Estimates, from a fitted model

Columns: ML-estimated band gap [electronvolts]; ML-estimated shear modulus [gigapascals]; ML-estimated Debye temperature [K]
Dy₂HgS₄: 1.94, 24.0, 209
Rb₂BeGe₃Se₈: 2.27, 11.3, 177
Gd₂SeS₂: 2.64, 33.3, 255
K₃SmGe₂O₇: 4.81, 28.9, 348
Ti₀.₉Ge₀.₁O₂: 3.23, 82, 674
Na₁.₈Ag₀.₂MgF₄: 6.27, 29.3, 465
LiAs2O6: 4.83, 62, 539
Os₀.₉₂Ta₀.₀₈O₂: 0.76, 104, 441
Tl₀.₈₅FeAg₀.₁₅S₂: 0.80, 14.1, 190
Ga₄ICl₃O₄ (P4/nmm): 4.00, 17.5, 235
Mg₃Sb₂S₇: 2.09, 20.3, 279
Sr₀.₉₆Ba₀.₀₄O: 5.53, 56, 413
TlAlI₄: 3.61, 5.3, 97.1
Sr₀.₉₉Eu₀.₀₁Se: 3.95, 29.3, 258
MgSrSe₄Ge: 2.41, 19.1, 229
Y₁.₈Tb₀.₂Na₀.₃O₂.₉₂: 5.89, 64, 473